Estimated by a model fitted to DFT

[surrogate r2SCAN+rVV10] TlInTe2(110) with a CoSn2(110) overlayer (remark: this method failed a lab check: work of separation): ideal work of separation (W_sep) = 0.8 J/m²
[surrogate r2SCAN+rVV10] Fm-3m LaSe(100) on Fm-3m Mg2Ge(110) (remark: this method failed a lab check: work of separation): ideal work of separation (W_sep) = 1.22 J/m²
[surrogate r2SCAN+rVV10] Zn(0001) on MgB2(10−11) (aluminium diboride structure) (remark: this method has passed no lab check, and failed one on pairs that react): separation work = 1.66 J/m²
[surrogate r2SCAN+rVV10] CuScS2(11-20) with a TaP(101) overlayer (remark: this method failed a lab check: work of separation): ideal work of separation (W_sep) = 1.37 J/m²